Estimates, from a fitted model

# ML-estimated highest phonon frequency [cm⁻¹]; ML-estimated bulk modulus B [GPa]
rhombohedral caesium hexafluorotantalate (CsTaF6) (R-3, rhombohedral): 692, 12.0
PbFBr0.23I0.77: 282, 30.3
CaVP2O7: 1192, 71
Cu3SeClO3: 677, 44.6
Sr2Fe0.25Cu0.75TeO6: 745, 131
Sr3Te2O7: 728, 46.6
RuI2O (C2): 634, 34.3
Ir0.819C0.091Se2: 428, 114
CsSbCSe: 1255, 14.3
Te4RuAu: 213, 54
MgZn2Re2SeS9: 467, 49.2
scandium orthoarsenate (ScAsO4): 914, 175
Tb2K4GeO7: 684, 69
orthorhombic HgCuTeCl (Pbam, orthorhombic): 247, 32.4
Bi3Sc2PO10: 967, 90
Ba2CoTePb2O8: 688, 82
Cr0.97Yb0.03Te2: 230, 38.0
Mg2GeSe2.4O1.6 (Fd-3m): 628, 64
Si0.54Ge0.46: 461, 87
cubic Ca0.2Cu1.8O (Pn-3m, cubic): 625, 102
SeCl6: 458, 8.6
WSnS4: 438, 38.3
rhombohedral Bi0.1Sb1.9Te3 (R-3m, rhombohedral): 162, 36.7
Y3Pr5O12: 568, 143
Hf2Cd6Co4Si4Ge3: 392, 116
BiAg3Te3: 156, 29.6
Ga12Ru4Ce: 305, 116
Sr2Hg0.2726Fe0.1974Ni0.5Mn0.94O6: 708, 132
ZnAs2S4: 407, 20.4
Ta4EuS8: 414, 83
TaGe4AsP3: 387, 77
tetragonal NaKF3 (I4/mcm, tetragonal): 421, 29.0